Formula  Space group  Theory  CBM effective mass [m₀]
Zn4BaSe5  P-4m2  ML-r2SCAN+rVV10  0.195
CsKZn2As2  R3m  ML-r2SCAN+rVV10  0.106